Surrogate-model predictions

## tetragonal NbIr(100) deposited on cubic Na₂O(111)
ML-predicted r2SCAN+rVV10 results
remark: this method failed a lab check: work of separation
work of separation: 1.4 J/m²